Read every value below as a machine-learned estimate of what the stated method would give, not as a calculation or measurement. Some random noise has been added.

Density functional theory with ML-estimated r²SCAN puts the relaxed adhesion energy (work per area to split the interface, minimized over which surface keeps the impurity) for Y(0001) on ε-TaN-structured TaN(10$\bar{1}$1) with fluorine impurities at 5.0e14 cm⁻² between them (remark: not checked against measurements) at 2.4 J/m^2.
Based on ML-estimated r²SCAN, the interfacial segregation energy for substitutional nitrogen at the boundary between Si(100) and a film of Rh$_2$Ge (remark: an idealized interface) is estimated at about -1.8 eV.
Modelling a single ruthenium interstitial at the plane of contact between amorphous HfO$_{1.22}$N$_{0.52}$ and SiGe(100) (remark: an idealized interface; a learned potential made the glass) with ML-estimated r²SCAN, one finds that the segregation energy per atom (most stable interface position minus a position inside the semiconductor) is about -1.2 eV.
Applied to the W(110)/rock salt-structured TaN(001) interface after the addition of 8.3e14 boron atoms per square centimetre (remark: not checked against measurements), ML-estimated r²SCAN gives the relaxed work of adhesion as about 3.2 J/m^2.
The value we adopt for the ML-estimated HSE06 binding energy of the complex (neutral pair from neutral constituents, isolated defects minus complex) of a F–Cr defect pair (F_i–Cr_Si) in orthorhombic Si2N2O (Cmc21) is about 2.1 eV.
Method: ML-estimated HSE06; property: interstitial trapping energy; structure: the vacancy-centred Se2V cluster in diamond cubic elemental silicon after capturing nickel at an interstitial site (remark: all defects neutral); value: 2.1 eV.
Going by ML-estimated r²SCAN, the segregation energy (minimum dopant energy over interface sites minus its energy within the semiconductor) for the CoSi (FeSi type)/Ge(100) heterointerface hosting one molybdenum atom in an interstitial position (remark: an idealized interface) should be -3.78 eV.
ML-estimated HSE06 binding energy (positive if they attract) (between neutral defects) for a N–N defect pair (N_i–N_F) in CaF2 (Fm-3m): about 7.4 eV.
The segregation energy (negative when the best interface site is more stable than a site inside the semiconductor) for the NbPt$_2$/Si(110) interface with interstitial tungsten (remark: an idealized interface), according to ML-estimated r²SCAN, is about -1.38 eV.
For one arsenic atom in place of a host Si atom placed at the amorphous Hf$_{0.7}$Ga$_{0.3}$O$_{1.85}$-on-SiGe$_3$(001) interface (remark: an idealized interface; a learned potential made the glass), the dopant segregation energy (positive if the dopant prefers the semiconductor interior to every interface site) expected from ML-estimated r²SCAN is -0.8 eV.
